# ML estimates for possibly hypothetical materials

Calculations on Hf3MnO8 (I-42m) with ML-r2SCAN meta-GGA yield a highest polar longitudinal optical phonon frequency of 788 cm-1. Calculations on Ho2Be2GeO7 melilite with ML-r2SCAN meta-GGA yield a ZPE of 83 meV atom⁻¹. Calculations on Ir(100) [Fm-3m] grown on MoB(001) [I41/amd] with ML-r2SCAN+rVV10 yield an interfacial contact potential of 1.04 eV. Calculations on CH6Br3MnP (P1, no. 1) with ML-r2SCAN+rVV10 shifted to the HSE06 gap yield a birefringence at a wavelength of 589 nm of 0.036. With ML-r2SCAN+U+rVV10, we obtain for TlCl3 (thallic chloride) (P312, no. 149) (T = 300 K) a v_median of heat-carrying phonons of 1.34 km/s. Calculations on a LiNbO3(11-20) [R3c]/CdS(10-10) [P63mc] stack with ML-r2SCAN+rVV10 with HSE06 band edges yield an E_c(LiNbO3) - E_c(CdS) of 0.61 eV. With ML-r2SCAN+rVV10 with HSE06 band edges, we obtain for Fm-3m Pd(100) on I41/a CaWO4(001) (remark: this method failed a lab check) a Schottky barrier to the valence band of 4.09 eV. With ML-r2SCAN meta-GGA, we obtain for CrPd5Y (P4/mmm, no. 123) a root mean square (RMS) electron velocity on the Fermi surface of 3.36 ×10⁵ m/s. Calculations on Al2CuO4 (Pbca) with ML-r2SCAN meta-GGA yield a m_h* along c of 11.7 mₑ. With ML-r2SCAN meta-GGA, we obtain for Ta2PdPt (Pmn21, no. 31) an E_coh of 6.95 eV per atom. With ML-r2SCAN meta-GGA, we obtain for Ca3Y5Sc10Al12Pd6 (P-42m, no. 111) a real part of the dielectric function at 633 nm of -3.5. With ML-r2SCAN meta-GGA, we obtain for ScCo6Ga6 (Immm, no. 71) a σ_abs/V for a small spherical nanoparticle in water at λ = 700–1350 nm of 4.74 μm²/μm³. With ML-r2SCAN+SOC, we obtain for NaRbGeO2S (C2/m, no. 12) a spin-splitting coefficient α_CB of 0.0000 eV Å. Calculations on BaAl2Si2 (P-3m1, no. 164) with ML-r2SCAN meta-GGA yield a widest gap in the phonon density of states of 26 cm-1. With ML-r2SCAN meta-GGA, we obtain for SiMg2NiAu4 (R-3m, no. 166) a second-order elastic constant C13 of 91 GPa. Calculations on SrGaSbO5 (P3m1, no. 156) with ML-r2SCAN meta-GGA yield a band center of the strongest IR absorption of 538 cm-1. Calculations on Sc3PdAl12 (P4/mmm) with ML-r2SCAN meta-GGA yield a L* of 82.9. With ML-r2SCAN+U, we obtain for Ca2FeTiO6 (R-3m, no. 166) a largest local spin moment inside an integration sphere of 3.55 μ_B. Calculations on the Se_{As} defect in K3AlAs2 (P-1, no. 2) with ML-r2SCAN+rVV10 with HSE06 band edges (remark: further charges may be stable) yield a (+1/0) donor level below the conduction band of 0.03 eV. With ML-r2SCAN+U, we obtain for KW3Cl9 (P-31m, no. 162) a density-of-states mass m_d* for holes of 5.2 mₑ. Calculations on CaAgZn2 (Cmcm, no. 63) with ML-r2SCAN meta-GGA yield a reflectance at a wavelength of 450 nm of 67.6 %. With ML-r2SCAN meta-GGA, we obtain for WBe3 (R-3m, no. 166) a ZPE of 82 meV atom⁻¹. Calculations on KRhSe2 (P-3m1) with ML-r2SCAN+rVV10 yield an ab-plane effective electron mass of 0.32 mₑ. With ML-r2SCAN+rVV10 shifted to the HSE06 gap, we obtain for C13H9CoTaO5 (C2/c) a birefringence Δn at long wavelengths of 0.204.